Properties predicted by machine learning for materials that may not exist.

amorphous Ge0.13Sb0.16Te0.34Se0.37 | ML-r2SCAN+D3 (remark: a learned potential made the glass) | estimated electronic gap not counting tail states: 1.25 eV
amorphous LaSiOxNy (La:Si = 64:36, O:N = 62:38) | ML-DFT-r2SCAN (remark: a learned potential made the glass) | estimated bandgap with tail states: 2.85 eV
amorphous Ga0.37As0.16Te0.14Se0.33 | ML-DFT-HSE06 (remark: a learned potential made the glass) | estimated electronic gap not counting tail states: 2.09 eV
amorphous Ga0.1Sb0.07S0.83 | ML-DFT-HSE06 (remark: a learned potential made the glass) | estimated electronic gap not counting tail states: 2.18 eV
amorphous Si0.53Al0.37Sc0.1O1.765 | ML-DFT-r2SCAN (remark: a learned potential made the glass) | estimated bandgap with tail states: 4.34 eV
amorphous Ga0.15Si0.19Te0.15Se0.51 | ML-DFT-HSE06 (remark: a learned potential made the glass) | estimated electronic gap not counting tail states: 2.21 eV
amorphous Ga0.31As0.15S0.54 | ML-r2SCAN+D3 (remark: a learned potential made the glass) | estimated electronic gap not counting tail states: 2.12 eV
amorphous Si0.07As0.29Te0.64 | ML-r2SCAN+D3 (remark: a learned potential made the glass) | estimated electronic gap not counting tail states: 1.04 eV
amorphous SiTiOxNy (Si:Ti = 76:24, O:N = 91:9) | ML-DFT-HSE06 (remark: a learned potential made the glass) | estimated bandgap with tail states: 3.72 eV
amorphous Si0.62Al0.36Ti0.02O1.82 | ML-DFT-r2SCAN (remark: a learned potential made the glass) | estimated bandgap with tail states: 3.77 eV
amorphous Si0.83Al0.11Sr0.06O1.885 | ML-DFT-HSE06 (remark: a learned potential made the glass) | estimated bandgap with tail states: 5.82 eV
amorphous La0.49Si0.32Al0.19O1.66 | ML-DFT-HSE06 (remark: a learned potential made the glass) | estimated bandgap with tail states: 5.56 eV
amorphous AlSrOxNy (Al:Sr = 70:30, O:N = 65:35) | ML-DFT-HSE06 (remark: a learned potential made the glass) | estimated bandgap with tail states: 3.39 eV
amorphous Sn0.26Si0.13Se0.48S0.13 | ML-r2SCAN+D3 (remark: a learned potential made the glass) | estimated electronic gap not counting tail states: 1.80 eV
amorphous Si0.52Y0.25Sc0.23O1.76 | ML-DFT-HSE06 (remark: a learned potential made the glass) | estimated bandgap with tail states: 5.71 eV
amorphous Ti0.47Si0.31Al0.11Ta0.11O2 | ML-DFT-r2SCAN (remark: a learned potential made the glass) | estimated bandgap with tail states: 3.06 eV